{"formula": "ScSb(100) [Fm-3m] grown on Ca2Ta2O7(100) [Fd-3m]", "xc": "ML-r²SCAN+rVV10", "remark": "this method failed a lab check", "work of separation W_sep [J/m²]": 0.9}
{"formula": "HZn2IO6", "sg": "No. 15", "case": "H diffusion via vacancies, ion charge: 2, path: the easiest", "xc": "ML-HSE06 on a learned potential's paths", "migration energy [eV]": 1.3}
{"formula": "ThZr2C3", "sg": "P-3m1", "xc": "ML-PBEsol with spin–orbit coupling", "bulk resistivity at room temperature [micro-ohm cm]": 35}
{"formula": "Ba3CaY2Zn6O13", "sg": "Cm", "xc": "ML-HSE06 hybrid DFT", "predicted band-gap energy [eV]": 3.9}
{"formula": "Cs2BaPaSe4", "sg": "No. 10", "xc": "ML-r²SCAN+rVV10", "bulk modulus B0 [GPa]": 32}
{"formula": "Ag4GePd2PbSe8", "sg": "No. 11", "xc": "ML-r²SCAN+rVV10", "remark": "without LO-TO splitting", "highest optical phonon frequency at Γ [cm⁻¹]": 268}
{"formula": "a-SiO2/a-HfO2 (oxide layer: 75% Pm + 25% Dy)", "xc": "ML-r2SCAN meta-GGA", "remark": "a learned potential made the glass; this method failed a lab check; the HfO2 is largely crystalline", "change in threshold voltage [V]": -0.51}
{"formula": "amorphous As61Y39 oxide", "xc": "an ML model of a learned potential", "mass density [g/cm^3]": 4.3}